Neural-network predictions for real and hypothetical materials (not first-principles results).

L12 ScRh$_3$(100) grown on hexagonal MoSe$_2$(0001) was studied in ML-r2SCAN+rVV10 (remark: this method failed a lab check), where its W$_{sep}$ equals 1.56 J/m².
amorphous SiO2/HfO2 with an oxide layer of 75% P and 25% Ga was studied in ML-r²SCAN (remark: a learned potential made the glass; this method failed a lab check; the HfO2 is largely crystalline), where its threshold voltage shift equals -0.298 V.
Within ML-r²SCAN, a neutral In monovacancy in ZrNi$_{13}$Pd$_2$In$_4$ (P4$_2$/m) (at the In-rich extreme) is found to have an E$_{form}$ of 2.50 eV.
Within ML-r2SCAN on a learned potential's paths, Pd diffusion via vacancies in Pd$_5$Te$_4$ (P4/mmm) (path: the easiest) is found to have a migration barrier of 0.87 eV.